Ni3Ge(110) (Pm-3m)/Sc2Si2O7(110) (C2/m) contact
functional: ML-r2SCAN+rVV10 with HSE06 band edges
remark: this method failed a lab check
Schottky barrier height for electrons: 1.97 eV